Machine-learning estimates, not calculations

Within ML-r2SCAN+rVV10, Hf5Si3 (10-10) [P6_3/mcm]/CuBr (110) [F-43m] (remark: this method failed a lab check: work of separation) is found to have an interface separation energy of 2.29 J/m^2. LaRu2 (110) [Fd-3m]/TiC (100) [Fm-3m] was studied in ML-r2SCAN+rVV10, where its interface separation energy equals 3.15 J/m^2.